Estimated by a model fitted to DFT

Crystal & Method & Remark & Work per unit area to separate the interface into two free surfaces [J m⁻²] \\
\hline
P-3m1 TiSe2(0001) on Fm-3m Ni(111) & ML-estimated r2SCAN+rVV10 & - & 1.6 \\
Pm-3m TiRu(111) on Fm-3m niobium nitride (100) & ML-estimated r2SCAN+rVV10 & - & 3.1 \\
I-42d CuInSe2(110) on R-3m RbSmS2(0001) & ML-estimated r2SCAN+rVV10 & - & 0.2 \\
P6/mmm HfB2(11-20) on Fm-3m Rb2SnCl6(100) & ML-estimated r2SCAN+rVV10 & this method failed a lab check: work of separation & 0.5 \\
C2/m alumina(100) on Pnma strontium hafnate (101) & ML-estimated r2SCAN+rVV10 & - & 2 \\
Immm Nb₃B₄(001) on P4₂/m palladium sulfide (110) & ML-estimated r2SCAN+rVV10 & this method failed a lab check: work of separation & 2.9 \\
Pm-3m ScPt(111) on I222 Ag₂BaSnS₄(010) & ML-estimated r2SCAN+rVV10 & this method failed a lab check: work of separation & 1.7 \\
Fd-3m LaMg₂(111) on R-3m diyttrium carbide (0001) & ML-estimated r2SCAN+rVV10 & - & 1.9 \\
Fm-3m actinium(111) on P-6m2 tungsten mononitride (10-12) & ML-estimated r2SCAN+rVV10 & - & 3.1 \\
P6₃/mmc zirconium(0001) on I-42d magnesium germanium arsenide (110) & ML-estimated r2SCAN+rVV10 & this method failed a lab check: work of separation & 2.6 \\
Pnma hafnium monosilicide (210) on Fm-3m neodymium monotelluride (100) & ML-estimated r2SCAN+rVV10 & - & 1.3 \\
C2 Ni₅Ge₃(100) on Pmn2₁ silver thiophosphate (100) & ML-estimated r2SCAN+rVV10 & this method failed a lab check: work of separation & 2 \\
F-43m indium phosphide (110) on Pca2₁ zirconia(110) & ML-estimated r2SCAN+rVV10 & - & 0.7 \\
I4/mmm TaNi2(110) on I4/mmm Dy2O2Te(101) & ML-estimated r2SCAN+rVV10 & this method failed a lab check: work of separation & 1.8 \\
P6₃/mmc carbon(0001) on Pm-3n trivanadium silicide (111) & ML-estimated r2SCAN+rVV10 & - & 1.5 \\
Pm-3m LuPd(110) on P4/mmm titanium aluminide (001) & ML-estimated r2SCAN+rVV10 & - & 3.4 \\